## AlSb/AlAs0.4375P0.3125Sb0.25 on GaSb(001)
ML-HSE06 with spin–orbit coupling results
remark: this method failed a lab check
CBM of the second layer relative to the first layer: -0.7 eV

## V2Si4O11 [P1]
ML-r²SCAN+U results
effective hole mass: 20 m_e

## Sr2Li4Co6Sn3Se16 [Cc]
ML-r²SCAN+rVV10 and PBEsol+U results
high-frequency dielectric constant: 9

## SiAsP [P1]
ML-r²SCAN+rVV10 results
formation energy from the elements: -0.1 eV/atom

## SnS monolayer contacted by Cu (111)
ML-r²SCAN+rVV10 results
work per unit area to rigidly separate the interface: 1.0 J/m²

## Al10Sb3As3S6 [Pmm2], at 300 K
ML-r²SCAN+rVV10 results
isotopically pure lattice thermal conductivity: 12 W/m-K

## Th6SbTeN8(213) surface [I4/mmm]
ML-r²SCAN+rVV10 results
specific surface energy: 1.2 J/m²

## Fm-3m Ca (110)/Fm-3m CdF2 (111) Schottky contact
ML-r²SCAN+rVV10 with HSE06 band edges results
remark: this method failed a lab check
n-type barrier height: 0.0 eV

## FePt2(011) surface [Immm]
ML-PBEsol results
work function: 5.1 eV

## Sr3Ca6Ga4SnGe2O20 [P-3m1]
ML-r²SCAN results
bulk modulus: 117 GPa

## PdPtTeO6 [P-31c]
ML-r²SCAN results
electron effective mass m*: 2.7 m_e

## NbReTe4 homobilayer
ML-r²SCAN+rVV10 results
remark: this method failed a lab check
work of separation W_sep: 0.35 J/m²

## Pt5Ga3/AlGaN2 (0001) contact
ML-r²SCAN with HSE06 band edges results
remark: this method failed a lab check
n-type barrier height: 2.1 eV

## CaZrBi [P4/nmm]
ML-PBEsol results
predicted bandgap: 0.0 eV

## Nb2O5 (100)–TiAl (101) interface
ML-r²SCAN+rVV10 with HSE06 band edges results
n-type barrier height: 0.3 eV

## I4/mcm Hf2Si(101) on P21/c La2Si2O7(001)
ML-r²SCAN+rVV10 with HSE06 band edges results
remark: this method failed a lab check
n-type barrier height: 2.5 eV

## Mn6NiPt [P4/mmm]
ML-r²SCAN results
bulk modulus: 119 GPa

## scandium pyrogermanate(10-2) surface [P21/m]
ML-r²SCAN results
E_vac − E_VBM: 7.6 eV

## Sr3AlAs3 [Cmce]
ML-r²SCAN results
electron effective mass m*: 0.5 m_e

## Al2PdRh [R3c], Al and Pd on each other's sites, charge: 0
ML-r²SCAN results
antisite pair formation energy (nearby sites): 1.4 eV

## LaPtGe [P-62m]
ML-r²SCAN results
ρ(300 K): 76 μΩ·cm

## β-Al0.75In0.25GaO3/β-(Al0.25Ga0.75)2O3 interface, coherently strained to (010)-oriented β-Ga2O3
an ML model of a dielectric-dependent hybrid with spin–orbit coupling results
remark: this method failed a lab check
CBM of the second layer relative to the first layer: 0.0 eV

## Mn3Pt on top of Al2O3, interfacial oxygen 2 nm⁻²
ML-r²SCAN results
remark: a learned potential made the glass; this method failed a lab check
WF_eff: 4.7 eV

## non-crystalline Sn0.34Ga0.29In0.19Pb0.18Ox
ML-r²SCAN+rVV10 results
remark: a learned potential made the glass
tensile modulus: 89 GPa

## Zr2Ni on AlGaN2(10-10)
ML-r²SCAN with HSE06 band edges results
remark: this method failed a lab check
n-type barrier height: 1.5 eV

## Ag3HfF7 [Cm], O atom occupying a F lattice site
ML-r²SCAN with HSE06 band edges results
remark: further charges may be stable
E(0/+) - E_VBM: 1.0 eV

## K2WH2F8 [P21/c]
ML-r²SCAN+U and HSE06 results
high-frequency dielectric constant: 2.0

## IrGe on GaAs(110)
ML-r²SCAN results
interfacial energy γ: 0.9 J/m²

## NaAg2Si2(100) surface [I4/mmm]
ML-r²SCAN results
work function: 4.1 eV

## ZnInPSe [R3m], Se interstitial migration, path: the easiest
ML-HSE06 on a learned potential's paths results
E_mig: 0.7 eV

## PdGa on AlN(10-10)
ML-r²SCAN with HSE06 band edges results
remark: this method failed a lab check
n-type barrier height: 3.0 eV

## Na2Ga2Te3Se [C2]
ML-r²SCAN+rVV10 results
remark: without LO-TO splitting
highest phonon wavenumber at q = 0 (without LO–TO splitting): 253 cm-1